# Properties predicted by machine learning for materials that may not exist (not calculations)

| crystal | symmetry | case | functional | surface energy per unit area [J/m^2] |
|---|---|---|---|---|
| BaMgAs2 | I4/mmm | (103) surface | ML-r2SCAN+rVV10 | 0.7 |